Output of a DFT surrogate for real and hypothetical materials (not first-principles results).

* (011) zirconium diarsenide surface [Pnma, #62]: ML-r2SCAN surface energy per unit area 1.0 J m⁻²
* (110) Pd₂Sn₃Nb₄TiSc surface [P4mm, #99]: ML-r²SCAN+rVV10 surface energy per unit area 1.7 J m⁻²